Crystal; Symmetry; System; Method; Remark; Result
P4/mmm NbIr(110) on P63mc BeO(11-20); -; -; ML-r2SCAN+rVV10 with HSE06 band edges; this method failed a lab check; Schottky barrier to the conduction band 4.86 eV
AuLaBaTeSe2; Cmcm, orthorhombic; nitrogen incorporated on the selenium sublattice (N_Se); ML-r2SCAN+rVV10 with HSE06 band edges; further charges may be stable; ε(0/-) − Ev 0.10 eV
Mo2Ti3Si3(111) surface; Amm2, orthorhombic; -; ML-r2SCAN+rVV10; -; electron work function 4.13 eV
BTaO4(001) surface; I41/a, tetragonal; from the bulk band edges; ML-HSE06; -; valence band maximum below the vacuum level 8.79 eV
Ta3Gd2Pr4Cl10O5; Pnma, orthorhombic; -; ML-r²SCAN; -; modulus of elasticity in shear 26.2 GPa
IrTe2 (iridium ditelluride); P-3m1, trigonal; -; ML-PBEsol+SOC; -; electron-phonon resistivity at 300 K 36.2 μΩ-cm
a-Ta2O5/InGaAs2 insulator-semiconductor interface; -; -; ML-r2SCAN with hybrid band edges; "a learned potential made the glass; this method failed a lab check"; conduction band discontinuity (Ta2O5 relative to InGaAs2) 2.01 eV
Ag3Cu6TaO9; P3m1, trigonal; -; ML-r2SCAN+U+rVV10; -; ΔEf -0.99 eV per atom